Estimates, from a fitted model

# ML-estimated highest optical phonon frequency [cm⁻¹]; ML-estimated formation enthalpy [eV atom⁻¹]; ML-estimated shear modulus G [gigapascals]; ML-estimated melting point T_m [kelvin]; ML-estimated incompressibility [gigapascals]
Ge60 Na3 300, 0.01, 30.5, 810, 62
dipotassium hexachlorotungstate (K₂WCl₆) 352, -1.63, 7.8, 800, 16.8
Ti₀.₉₆Ge₀.₀₄P₂O₃Cl₈ 1085, -1.63, 6.3, 390, 10.0
N13 Sm1 Sr6 W4 978, -1.05, 51, 1700, 97
Pr2Zn 123, -0.24, 17.6, 990, 38.3
I9 K3 Sb2 174, -0.88, 6.3, 770, 12.6
N2 Na2 Ni1 953, -0.16, 26.7, 950, 47.0
Nb1 O6 Sm1 Sr2 763, -3.37, 67, 2600, 135
anti-Th3P4-type Tb₄Bi₃ 162, -0.95, 31.4, 2000, 65
Cr3 S8 Si1 Tl2 534, -0.80, 24.6, 1300, 45.6
Fe1 Gd2 Pt1 S6 352, -1.38, 33.8, 1500, 78
Al1 Mg4 O4 668, -2.85, 93, 2100, 134
Pr₀.₇Nd₀.₃Fe₃B₄O₁₂ 1295, -2.47, 56, 1500, 168
In2 Ni1 O7 W1 848, -1.88, 73, 1800, 177
Cu1 O4 Rb1 Tb2 662, -2.85, 47.8, 1800, 107
Li₂MoO₃.₆S₀.₄ 927, -2.16, 19.3, 1100, 42.4